Surrogate-model predictions

* Pa-3 MgTe2(100) on Pnma SrIn2O4(001): ML-predicted r²SCAN+rVV10 W_sep 1 J m-2
* P4/nmm ZrSiSe(001) on P-43m Cu3TaSe4(100): ML-predicted r²SCAN+rVV10 (remark: this method failed a lab check: work of separation) W_sep 0.5 J m-2
* Pt(100)/CuInS₂(103) interface: ML-predicted r²SCAN+rVV10 (remark: this method failed a lab check: work of separation) W_sep 2.5 J m-2
* Ta(110) on Zr-ended Zr2SnC(0001) (211 MAX structure): ML-predicted r²SCAN+rVV10 (remark: this method has passed no lab check, and failed one on pairs that react) W_sep 4.1 J m-2
* P63/mmc Ru(10-11) on P63/mmc Mg(0001): ML-predicted r²SCAN+rVV10 W_sep 3.1 J m-2
* V₂AlC(0001)/rhombohedral Ga₂O₃(0001) interface: ML-predicted r²SCAN+rVV10 (remark: this method failed a lab check: work of separation) W_sep 3.4 J m-2
* C2/c PrNbO4(22-1) on R-3m RbLuS2(0001): ML-predicted r²SCAN+rVV10 W_sep 0.2 J m-2
* TlBiS₂(101̄4)/cubic SrZrO₃(110) interface: ML-predicted r²SCAN+rVV10 W_sep 0.9 J m-2
* Ir(001) on top of Ta₂C(0001) (anti-CdI2 type): ML-predicted r²SCAN+rVV10 (remark: this method has passed no lab check, and failed one on pairs that react) W_sep 7.4 J m-2
* PtSb(101̄0)/ZrRh₃(100) interface: ML-predicted r²SCAN+rVV10 W_sep 2.8 J m-2
* P63/mmc Ti(0001) on F-43m DyNiSb(110): ML-predicted r²SCAN+rVV10 (remark: this method failed a lab check: work of separation) W_sep 3.1 J m-2
* Sm₂O₂Te(103)/Ag₂ZnSnS₄(110) interface: ML-predicted r²SCAN+rVV10 W_sep 0.7 J m-2